crystal; theory; remark; Φ_m,eff [eV]
largely disordered IrTa on amorphous HfSiO4 with 4.5 O/nm² between them; ML-DFT-r2SCAN; "a learned potential made the glass; this method failed a lab check"; 4.83
interface between Zr3W and a-Al2O3; ML-DFT-r2SCAN; "a learned potential made the glass; this method failed a lab check"; 3.66
interface between NiSc and a-ZrO2; ML-DFT-r2SCAN; "a learned potential made the glass; this method failed a lab check"; 3.62
interface between largely disordered TiZn and a-ZrO2; ML-DFT-r2SCAN; "a learned potential made the glass; this method failed a lab check"; 3.73
interface between AuRe and a-SiO2; ML-DFT-r2SCAN; "a learned potential made the glass; this method failed a lab check"; 4.49
interface between NbCo and a-HfO2; ML-DFT-r2SCAN; "a learned potential made the glass; this method failed a lab check"; 3.83
crystalline NbZr on amorphous HfSiO4 with 2 O/nm² between them; ML-DFT-r2SCAN; "a learned potential made the glass; this method failed a lab check"; 3.96
crystalline Nb3WC4 on amorphous ZrO2; ML-DFT-r2SCAN; "a learned potential made the glass; this method failed a lab check"; 4.05
interface between Pt3La and a-Al2O3; ML-DFT-r2SCAN; "a learned potential made the glass; this method failed a lab check"; 4.19
interface between TaRh and a-SiO2; ML-DFT-r2SCAN; "a learned potential made the glass; this method failed a lab check"; 4.21
interface between ZrTi and a-ZrO2; ML-DFT-r2SCAN; "a learned potential made the glass; this method failed a lab check"; 3.73
interface between crystalline HfWC2 and a-HfO2, interfacial oxygen 2 nm⁻²; ML-DFT-r2SCAN; "a learned potential made the glass; this method failed a lab check"; 4.67
interface between crystalline NbZr and a-Al2O3, interfacial oxygen 2 nm⁻²; ML-DFT-r2SCAN; "a learned potential made the glass; this method failed a lab check"; 3.71
interface between largely disordered BeZn and a-HfSiO4; ML-DFT-r2SCAN; "a learned potential made the glass; this method failed a lab check"; 4.01
interface between crystalline WPt and a-SiO2; ML-DFT-r2SCAN; "a learned potential made the glass; this method failed a lab check"; 4.77
interface between largely disordered CoLa and a-HfSiO4; ML-DFT-r2SCAN; "a learned potential made the glass; this method failed a lab check"; 3.58
interface between crystalline Mo3ScN4 and a-HfSiO4; ML-DFT-r2SCAN; "a learned potential made the glass; this method failed a lab check"; 3.98
crystalline Cu3Nb on amorphous Al2O3 with 7 O/nm² between them; ML-DFT-r2SCAN; "a learned potential made the glass; this method failed a lab check"; 5.04
interface between largely disordered Lu3Nb and a-HfO2; ML-DFT-r2SCAN; "a learned potential made the glass; this method failed a lab check"; 3.38
Mn3Ba on amorphous ZrO2; ML-DFT-r2SCAN; "a learned potential made the glass; this method failed a lab check"; 3.55
interface between largely disordered PbZn and a-ZrO2, interfacial oxygen 4.5 nm⁻²; ML-DFT-r2SCAN; "a learned potential made the glass; this method failed a lab check"; 4.44
interface between crystalline VC and a-HfSiO4, interfacial oxygen 2 nm⁻²; ML-DFT-r2SCAN; "a learned potential made the glass; this method failed a lab check"; 5.51
interface between Mo3Re and a-Al2O3, interfacial oxygen 4.5 nm⁻²; ML-DFT-r2SCAN; "a learned potential made the glass; this method failed a lab check"; 4.51
interface between AlCu and a-Al2O3; ML-DFT-r2SCAN; "a learned potential made the glass; this method failed a lab check"; 3.86